Rough figures, taken from calculations and perturbed at random

diamond cubic Si (space group Fd-3m), Al_Si-Ge_Si pair / approximate HSE06 / energy released by the reaction Al_Si(-1) + Ge_Si(0) → Al_Si–Ge_Si(-1) -0.03 eV
zinc-blende SiGe (space group F-43m), As at a Si site paired with a missing Si atom, an ordered alloy / approximate HSE06 (remark: As_Si–v_Si(-1) can rearrange into a lower defect; As_Si–v_Si(-2) can rearrange into a lower defect) / -1/-2 thermodynamic level (from VBM) 0.89 eV
α-Al2O3, C substituting for O next to Y on the Al sublattice / approximate HSE06 / transition level for +1/0 relative to the VBM 3.11 eV
BN (space group F-43m), single B vacancy immediately neighbouring a single N vacancy / approximate HSE06 / transition level for +2/+1 relative to the VBM 0.92 eV
alpha-quartz GeO2, complex of a P atom occupying a Ge site and Si in place of one Ge atom / approximate HSE06 (remark: P_Ge–Si_Ge(-1) has rearranged away from the named sites; the host may rearrange around P_Ge–Si_Ge(-1)) / position of the +1/-1 level above the VBM 5.13 eV
wurtzite GaN (space group P63mc), scandium atom occupying a gallium site next to a Ga_i interstitial / approximate HSE06 (remark: the host may rearrange around Sc_Ga–Ga_i(-1)) / pair binding energy (Sc_Ga(0) + Ga_i(+1) + 2 e⁻ → Sc_Ga–Ga_i(-1)) 0.36 eV
MgO (space group Fm-3m), Ga_Mg-H_i pair / approximate HSE06 / CBM-referenced depth of ε(+2/0) 2.15 eV
HfSiO4 (space group I41/amd), F substituting for O directly beside Y occupying one Hf site / approximate HSE06 (remark: the host may rearrange around F_O–Y_Hf(-2)) / distance of the 0/-2 level below the conduction band 1.54 eV
SiC (space group F-43m), zirconium migration by the interstitial mechanism, 3C, charge +4 / approximate HSE06 (remark: In r2SCAN a form with the displaced host atom further from the guest, or the host further rearranged, lies up to 0.5 eV below the lowest compact form) / long-range migration barrier (in all three dimensions) 3.15 eV
zinc-blende CdTe, vacancy left by a missing Te atom paired with Cl substituting for Te at nearest-neighbour distance / approximate HSE06 (remark: the host may rearrange around Cl_Te–v_Te(+1)) / defect-pair binding energy for Cl_Te(+1) + v_Te(0) → Cl_Te–v_Te(+1) 0.05 eV
ZrSiO4 (space group I41/amd), interstitial H beside F replacing an O atom / approximate HSE06 / position of the 0/-1 level above the VBM 5.87 eV
TiO2 (space group I41/amd), In_i, q = +3, anatase / approximate r2SCAN / rate-limiting migration barrier (in all three dimensions) 0.61 eV
HfZrO4 (space group Pc), first-neighbour pair formed by a single Y atom replacing Hf and substitutional Y on the Hf site, an ordered alloy / approximate HSE06 / binding energy (positive if they attract) (Fermi level at mid-gap) 0.07 eV
α-quartz SiO2 (space group P3221), one H atom in an interstitial position immediately neighbouring Hf on the Si sublattice / approximate HSE06 / location of ε(+1/-1) above the valence band edge 4.77 eV
AlAs (space group F-43m), N migration by the interstitial mechanism, zinc-blende, charge -1 / approximate r2SCAN / migration barrier (in all three dimensions) 2.2 eV
β-Si3N4 (space group P63/m), nearest-neighbour pair of the Al_Si substitutional defect and a single Al atom replacing Si / approximate HSE06 / pair binding energy (Al_Si(-1) + Al_Si(-1) → Al_Si–Al_Si(-2)) -1.08 eV